A fitted model's guesses for possibly hypothetical materials.

AgGeSiP<sub>3</sub> (#8), N<sub>P</sub> center, growth conditions giving the lowest defect formation energy by ML-r²SCAN with HSE06 band edges (remark: further charges may be stable) => formation energy (E<sub>F</sub> = E<sub>g</sub>/2) 1.70 eV
ordered Ga<sub>0.5</sub>Al<sub>0.5</sub>P (#156), P<sub>Ga</sub> center, growth conditions giving the lowest defect formation energy by ML-r²SCAN with HSE06 band edges (remark: further charges may be stable) => formation energy (E<sub>F</sub> = E<sub>g</sub>/2) 1.79 eV
CsRbSiOSeS (C2/m), S vacancy, in the growth that favours it most by ML-r²SCAN with HSE06 band edges (remark: further charges may be stable) => formation energy (E<sub>F</sub> = E<sub>g</sub>/2) 1.16 eV
pyrite-type PtAs<sub>2</sub>, O<sub>As</sub> center, growth conditions giving the lowest defect formation energy by ML-r²SCAN with HSE06 band edges (remark: further charges may be stable) => formation energy (E<sub>F</sub> = E<sub>g</sub>/2) 1.47 eV
B<sub>7</sub>AsP<sub>6</sub> (#156), V<sub>As</sub> center, growth conditions giving the lowest defect formation energy by ML-r²SCAN with HSE06 band edges (remark: further charges may be stable) => formation energy (E<sub>F</sub> = E<sub>g</sub>/2) 4.06 eV
Mg4Se3S (Pmn21), F on Se's site, in the growth that favours it most by ML-r²SCAN+rVV10 with HSE06 band edges (remark: further charges may be stable) => formation energy (E<sub>F</sub> = E<sub>g</sub>/2) 0.87 eV
silver niobium telluride Ag<sub>3</sub>NbTe<sub>4</sub> (#215), Te<sub>i</sub> center, growth conditions giving the lowest defect formation energy by ML-r²SCAN+rVV10 with HSE06 band edges (remark: further charges may be stable) => formation energy (E<sub>F</sub> = E<sub>g</sub>/2) 1.75 eV
Cd<sub>3</sub>TeS<sub>2</sub> (#23), S<sub>Cd</sub> center, growth conditions giving the lowest defect formation energy by ML-r²SCAN+rVV10 with HSE06 band edges (remark: further charges may be stable) => formation energy (E<sub>F</sub> = E<sub>g</sub>/2) 2.46 eV